# Estimates from a network trained on simulations for real and hypothetical materials (not first-principles results)

| Compound | Space group | Method | Result |
|---|---|---|---|
| tetragonal ThOTe(001)/tetragonal Hf2N2S(103) interface | - | ML-r2SCAN+rVV10 with HSE06 band edges | hole barrier from ThOTe into Hf2N2S -0.01 eV |
| Ti4Nb4Zn | I4/mmm | ML-r2SCAN | free-carrier plasma frequency 3.47 eV |
| Sc3Ir2Cu | P4/mmm | ML-r2SCAN | bulk modulus B 142 GPa |
| Ta(110) on BaO-ended BaZrO3(001) (cubic perovskite structure) | - | ML-r2SCAN+rVV10 with HSE06 band edges | n-type barrier height 0.45 eV |